Estimates for ideal, clean interfaces

rhombohedral Cs2O(0001) deposited on c-BN(110)
functional: ML-r2SCAN+rVV10
ideal work of separation: 0.7 J/m²

P6/mmm TiB2(10-11) on P63mc CdSe(0001)B
functional: ML-r2SCAN+rVV10
remark: this method failed a lab check: work of separation
ideal work of separation: 1.6 J/m²

P63/mcm Hf5Al3N(10-10) on F-43m HoAuSn(110)
functional: ML-r2SCAN+rVV10
remark: this method failed a lab check: work of separation
ideal work of separation: 2.7 J/m²

monoclinic Cu2GeSe3(010) deposited on half-Heusler LiZnP(110)
functional: ML-r2SCAN+rVV10
ideal work of separation: 1.4 J/m²

cubic KMgF3(110) deposited on cubic PtP2(100)
functional: ML-r2SCAN+rVV10
ideal work of separation: 0.6 J/m²

Pt(001) on Al-ended Ti2AlN(0001) (211 MAX structure)
functional: ML-r2SCAN+rVV10
remark: this method has passed no lab check, and failed one on pairs that react
ideal work of separation: 5.4 J/m²

cubic V3Ge(100) deposited on trirutile Bi2MgO6(100)
functional: ML-r2SCAN+rVV10
remark: this method failed a lab check: work of separation
ideal work of separation: 5.9 J/m²

C15 ZrW2(100) deposited on η′-Cu6Sn5(001)
functional: ML-r2SCAN+rVV10
ideal work of separation: 3.9 J/m²

Pb(111) in contact with Al-ended Nb2AlC(0001)
functional: ML-r2SCAN+rVV10
remark: this method has passed no lab check, and failed one on pairs that react
ideal work of separation: 1.6 J/m²

Pnma CaZrO3(100) on P21/c LaTaO4(100)
functional: ML-r2SCAN+rVV10
ideal work of separation: 1.4 J/m²

hexagonal Dy(0001) deposited on hexagonal Hf(10-10)
functional: ML-r2SCAN+rVV10
ideal work of separation: 2.9 J/m²

MAX-phase Zr2InN(0001) deposited on cubic TmAu(110)
functional: ML-r2SCAN+rVV10
ideal work of separation: 3 J/m²

bcc Mo(111) deposited on rhombohedral CdCl2(0001)
functional: ML-r2SCAN+rVV10
remark: this method failed a lab check: work of separation
ideal work of separation: 0.6 J/m²

Na(110) in contact with HfN(110)
functional: ML-r2SCAN+rVV10
remark: this method has passed no lab check, and failed one on pairs that react
ideal work of separation: 1.5 J/m²

rhombohedral SnSb2Te4(0001) deposited on trigonal La2O3(01-11)
functional: ML-r2SCAN+rVV10
ideal work of separation: 0.4 J/m²

tetragonal Ba2Nb5O9(001) deposited on tetragonal CdSnP2(100)
functional: ML-r2SCAN+rVV10
remark: this method failed a lab check: work of separation
ideal work of separation: 0.9 J/m²

tetragonal CoSn2(110) deposited on orthorhombic CaAg(111)
functional: ML-r2SCAN+rVV10
ideal work of separation: 1.9 J/m²

C15 ScNi2(100) deposited on antiperovskite Ti3AlN(100)
functional: ML-r2SCAN+rVV10
ideal work of separation: 3.5 J/m²

cubic ScPd3(110) deposited on tetragonal Co2B(110)
functional: ML-r2SCAN+rVV10
ideal work of separation: 3.4 J/m²

orthorhombic IrSi(101) deposited on trigonal CaCd2As2(10-11)
functional: ML-r2SCAN+rVV10
remark: this method failed a lab check: work of separation
ideal work of separation: 1.4 J/m²

β-Mo2N(100) deposited on trigonal Ag2F(10-10)
functional: ML-r2SCAN+rVV10
ideal work of separation: 2.2 J/m²

rhombohedral Ni3Se2(01-12) deposited on ilmenite-type CaSnO3(01-12)
functional: ML-r2SCAN+rVV10
remark: this method failed a lab check: work of separation
ideal work of separation: 0.5 J/m²

zinc-blende BeTe(110) deposited on tetragonal Tb2O2Te(103)
functional: ML-r2SCAN+rVV10
ideal work of separation: 0.7 J/m²

tetragonal Mo3B2(201) deposited on cubic Rb2Te(110)
functional: ML-r2SCAN+rVV10
remark: this method failed a lab check: work of separation
ideal work of separation: 0.9 J/m²

orthorhombic YGe3(021) deposited on C15 ZrW2(110)
functional: ML-r2SCAN+rVV10
ideal work of separation: 4 J/m²

bcc Ta(111) deposited on trigonal CaO2H2(0001)
functional: ML-r2SCAN+rVV10
remark: this method failed a lab check: work of separation
ideal work of separation: 1 J/m²

D022 NbGa3(001) deposited on fcc Ni(111)
functional: ML-r2SCAN+rVV10
ideal work of separation: 3.9 J/m²

P63/mmc NiAs(10-10) on P63/mmc Ti2AlC(0001)
functional: ML-r2SCAN+rVV10
ideal work of separation: 3.6 J/m²

TiSi2(001) [Fddd] deposited on orthorhombic FeSe2(001)
functional: ML-r2SCAN+rVV10
remark: this method failed a lab check: work of separation
ideal work of separation: 2.2 J/m²

fcc Au(100) deposited on antiperovskite Ti3AlN(100)
functional: ML-r2SCAN+rVV10
ideal work of separation: 3.8 J/m²

tetragonal Hf3Ge2(110) deposited on orthorhombic AlGaN2(100) [wurtzite (11-20)]
functional: ML-r2SCAN+rVV10
remark: this method failed a lab check: work of separation
ideal work of separation: 2.7 J/m²

tetragonal W5Si3(110) deposited on hexagonal WC(11-20)
functional: ML-r2SCAN+rVV10
ideal work of separation: 4.8 J/m²